Crystal	Space group	Case	Functional	Remark	Result
1L-phosphorene contacted by Nb<sub>2</sub>CS<sub>2</sub>	-	-	ML-r²SCAN+rVV10	-	work of separation without relaxation 0.3 J m⁻²
SnHg<sub>2</sub>Se<sub>5</sub>Br<sub>2</sub>(101)	Pnma	from the bulk band edges	ML-HSE06	-	ionization potential 6.2 eV
Cu2SnGeS4	P-1	P on S's site, in the growth that favours it most	ML-r²SCAN with HSE06 band edges	further charges may be stable	formation energy ΔE<sub>f</sub> with the Fermi level at the center of the bandgap 0.6 eV
P4/mmm NbIr(110) on P42/mnm MgF2(100), fit 3	-	-	ML-r²SCAN+rVV10	this method failed a lab check	work of separation (WoS) 0.8 J m⁻²
Ba<sub>3</sub>Y<sub>2</sub>MgGe<sub>4</sub>O<sub>10</sub>	P-3m1	-	ML-HSE06	without LO-TO splitting	highest optical phonon frequency at Γ 773 1/cm
CuSiO<sub>3</sub>	R-3	migration of the Cu vacancy, ion charge: 2, path: the easiest	ML-r²SCAN on a learned potential's paths	-	diffusion energy barrier 1.8 eV
CsIr<sub>4</sub>Mg<sub>3</sub>Sb	P4/nmm	-	ML-HSE06	-	estimated band gap E<sub>g</sub> 0.0 eV
Ia-3 Y2O3(110) on P42/nmc ZrO2(001)	-	-	ML-r²SCAN+rVV10	this method failed a lab check	work of separation (WoS) 1.9 J m⁻²
Y2Zn3Si4O14	C2	neutral Zn vacancy, Zn-rich	ML-r2SCAN	-	energy of formation 6.9 eV
Cs<sub>3</sub>VO<sub>2</sub>S<sub>2</sub>	Imm2	-	ML-r2SCAN	-	static dielectric constant 7
BaEuFe4O8	P63mc	-	ML-r2SCAN	-	estimated band gap E<sub>g</sub> 0.0 eV
BaSrCr<sub>4</sub>O<sub>12</sub>(101)	C2	-	ML-r2SCAN	-	adsorption energy of CH<sub>3</sub> calculated with the r²SCAN functional 0.1 eV